According to ML-r2SCAN, ScNiSi on AlGaN2(000-1) has an areal energy density of the interface of 0.37 J/m^2.